According to ML-r2SCAN+rVV10, Ba₂Nb₆Mo₃O₂₃ [P2₁] has a compression modulus of 120 GPa.